These calculated values have been blurred a little, so none is exact

Within approximate HSE06, a complex of the O vacancy and a vacant O site in α-Al2O3 [R-3c] is found to have a +2/+1 level relative to the VBM of 3.41 eV.
Within approximate HSE06, the As monovacancy with one O atom in place of a host As atom as its nearest neighbour in zinc-blende AlAs (remark: the host may rearrange around O_As–v_As(-1); O_As–v_As(-2) can rearrange into a lower defect; O_As–v_As can rearrange into a lower defect; at or just beyond a band edge in HSE06) is found to have a -1/-2 charge-state transition energy above the VBM of 1.91 eV.
Within approximate HSE06, substitutional magnesium on the scandium sublattice paired with substitutional nitrogen on the oxygen sublattice in bixbyite Sc2O3 is found to have a 0/-1 ionization level above the VBM of 1.92 eV.
Within approximate HSE06, Au on Si's site next to Sn on Si's site in silicon (remark: at or just beyond a band edge in HSE06) is found to have a ε(+2/+1) referenced to the valence band edge of -0.35 eV.
Within approximate HSE06, N substituting for O in MgO [Fm-3m] is found to have a (0/-1) level measured from the valence band maximum of 2.1 eV.
The F_S-Re_Mo complex in bulk 2H-MoS2 was studied in approximate HSE06, where its thermodynamic charge transition level (+1/0) from the valence band equals 0.34 eV.
Al on Sn's site next to Al on Sn's site in rutile SnO2 was studied in approximate HSE06, where its transition level for -1/-2 relative to the VBM equals 1.29 eV.
Sn substituting for Hf next to interstitial N in monoclinic HfO2 [P21/c] was studied in approximate HSE06 (remark: Sn_Hf–N_i(+5) may not be converged), where its transition level for +5/+3 relative to the VBM equals 0.31 eV.
A complex of C in place of one Ga atom and a V_N vacancy in α-GaN was studied in approximate HSE06 (remark: C_Ga–v_N can rearrange into a lower defect), where its +2/+1 thermodynamic level (from VBM) equals 2.21 eV.
The Nb_Zr-Si_Zr pair in monoclinic ZrO2 [P21/c] was studied in approximate HSE06, where its ε(+1/0) above the valence band maximum equals 4.42 eV.
Within approximate HSE06, the first-neighbour pair formed by the As monovacancy and H at an interstitial site in zinc-blende BAs (remark: v_As–H_i(0) can rearrange into a lower defect; v_As–H_i(-1) can rearrange into a lower defect; v_As–H_i can rearrange into a lower defect) is found to have a ε(0/-1) above the valence band maximum of 1.08 eV.
Si on Ga's site next to Te on P's site in zinc-blende GaP was studied in approximate HSE06, where its ε(+2/0) referenced to the valence band edge equals 1.4 eV.
Within approximate HSE06, the N_O-Si_In pair in bixbyite In2O3 (remark: the host may rearrange around N_O–Si_In(+2)) is found to have a ε(+3/+2) − E_V of 1.88 eV.
A nearest-neighbor pair of Sn on the C site and Al substituting for C in diamond (C) was studied in approximate HSE06, where its thermodynamic charge transition level (0/-1) from the valence band equals 3.9 eV.
Within approximate HSE06, the first-neighbour pair formed by the F_O substitutional defect and an empty O lattice site in rhombohedral perovskite LaAlO3 is found to have a position of the +3/+2 level above the VBM of 3.63 eV.
Sc occupying one Hf site immediately neighbouring a single Sr atom replacing Hf in Hf0.5Zr0.5O2 in hafnia's polar orthorhombic form, with Hf and Zr in alternate (001) planes was studied in approximate HSE06, where its 0/-1 thermodynamic level (from VBM) equals 1.18 eV.